HfOs on Ga2AsSb(001) by ML-r2SCAN with HSE06 band edges (remark: this method failed a lab check) → electron barrier 0.04 eV
Ag2MgGeSe4 in I-4, #82, Sn-on-Ge substitution by an ML model of the study of a defect (r2SCAN+rVV10, against HSE06's band edges) (remark: further charges may be stable) → defect's formation energy in mid-gap, under the growth that favours it 0.13 eV